Estimates, from a fitted model

# ML-estimated bulk modulus B [GPa]; ML-estimated thermal conductivity [W/mK]; ML-estimated formation enthalpy [eV/atom]; ML-estimated atomic volume [Å³]
PtGeO is 219 8.6 -1.05 13.84
N₃MnH₅ is 23.8 4.52 -0.19 8.65
Tb2Hf2S7 [Fd-3m] is 86 1.01 -2.06 21.6
Co₄Os is 227 32.4 0.05 11.67
CoCrSnAl [Im-3m] is 136 9.4 -0.16 14.80
AlCMo is 196 19.7 -0.29 12.10
GaAs₀.₆₃Bi₀.₃₇ [F-43m] is 68 6.6 -0.25 25.5
Ti₂In₂O₇ is 207 2.46 -2.65 11.31
Tc₀.₀₈Mn₀.₉₂ is 137 4.27 -0.06 12.45
Li₂Ru₁.₂C₀.₈ is 96 17.1 -0.04 12.10
Al₀.₆In₀.₂Co₆.₃₂W₀.₈₈ is 206 16.4 -0.06 11.75
Fe₃P₀.₂S₀.₈ is 138 2.31 -0.23 12.43
In₂TeS₂ is 22.1 1.40 -0.64 30.1
Ca₀.₉Ni₂Mo₃N₀.₁ is 181 13.3 -0.06 15.57
YbMgTi₄N₇ is 210 5.6 -1.63 10.75
P₁.₅As₀.₅O₅ is 56 4.72 -2.08 12.13
CdNi₂Sb is 116 33.9 -0.19 15.60
CsInCr₄O₈ is 151 3.50 -2.27 12.24
Mg₀.₄₉Ti₀.₀₂₇Fe₀.₄₆₈₅Ni₀.₀₁₄₅O is 157 6.0 -2.31 10.06
HfZrS7 is 41.0 3.86 -1.46 20.6
Gd₇.₉₇Ca₀.₀₃Si₁₁ is 90 6.5 -0.76 20.5
Ba₇Tl₃N₂ is 27.3 0.80 -0.57 35.0
Ba4MgSi2N6 is 83 1.66 -1.15 17.34
Mo₂Al₂C is 174 13.4 -0.29 13.43